Estimated by a model fitted to DFT

We ran surrogate r²SCAN+rVV10 on a HfGe₂(021) (Cmcm)/YPd₃(110) (Pm3̄m) junction and found that its ideal work of separation (W_sep) is 3.26 J m⁻². When a HfPdSn(110) (F4̄3m)/Ba₂TiO₄(101̄) (P2₁/c) junction is calculated with surrogate r²SCAN+rVV10, the ideal work of separation (W_sep) is 1.88 J m⁻². When an Y₃Ge₅(010) (Fdd2)/ScPd₃(100) (Pm3̄m) junction is calculated with surrogate r²SCAN+rVV10, the ideal work of separation (W_sep) is 2.88 J m⁻². When an AgCd₂GaS₄(100) (Pmn2₁)/Ag₂BaSnS₄(001) (I222) junction is calculated with surrogate r²SCAN+rVV10, the ideal work of separation (W_sep) is 0.76 J m⁻². When Pt(001)/Ta-ended TaB₂(0001) is calculated with surrogate r²SCAN+rVV10 (remark: this method has passed no lab check, and failed one on pairs that react), the separation work is 6.79 J m⁻². We ran surrogate r²SCAN+rVV10 on a CdTe(100) (F4̄3m)/Ba₂PCl(101̄4) (R3̄m) junction and found that its ideal work of separation (W_sep) is 0.74 J m⁻². When I4/mmm TaNi2(110) on I4/mmm Pr2O2Te(103) is calculated with surrogate r²SCAN+rVV10 (remark: this method failed a lab check: work of separation), the ideal work of separation (W_sep) is 1.82 J m⁻². When a VN(100) (Fm3̄m)/Cr₂AlC(101̄0) (P6₃/mmc) junction is calculated with surrogate r²SCAN+rVV10, the ideal work of separation (W_sep) is 1.59 J m⁻². When a BAs(110) (F4̄3m)/Sr₂PdO₃(001) (Immm) junction is calculated with surrogate r²SCAN+rVV10, the ideal work of separation (W_sep) is 0.5 J m⁻². We ran surrogate r²SCAN+rVV10 on a NbSe₂(0001) (P6₃/mmc)/AlO₂H(100) (Pnma) junction (remark: this method failed a lab check: work of separation) and found that its ideal work of separation (W_sep) is 0.24 J m⁻². When a SrMg(110) (Pm3̄m)/RuO₂(101) (P4₂/mnm) junction is calculated with surrogate r²SCAN+rVV10, the ideal work of separation (W_sep) is 3.34 J m⁻². When a SrNb₄O₆(001) (P4/mmm)/Li(110) (Im3̄m) junction is calculated with surrogate r²SCAN+rVV10, the ideal work of separation (W_sep) is 1.51 J m⁻².